Surrogate-model predictions for possibly hypothetical materials (not simulated directly)

[ML-DFT-HSE06] HgZn2S3 [Cc, No. 9], S_Hg (remark: further charges may be stable): (+/0) defect level above the top of the valence band = 0.63 eV
[ML-r2SCAN+U] In2CuPtW3O13 [Fddd, No. 70]: predicted bandgap = 0.12 eV